Output of a DFT surrogate for possibly hypothetical materials.

With ML-HSE06, we obtain for ordered CaZr0.5Ti0.5HfO5 (P-1, no. 2) an estimated bandgap of 4.99 eV.